Estimates, from a fitted model

Columns: ML-estimated elastic constant C13 [GPa]; ML-estimated highest phonon frequency ω_max [THz]; ML-estimated thermal conductivity [W/(cm K)]
Sr₅Sb₄O₁₅, 80 24 0.0242
NdTe1.7945O0.0555, 34.5 5.5 0.103
BaSn₆B₃BrF₂₂, 12.3 29 0.0080